Values estimated by a neural network (not first-principles results):

ML-RPBE run on intermetallic Fe₈Sn (103) surface (#121) finished: adsorption energy of NH2 by RPBE = -0.44 eV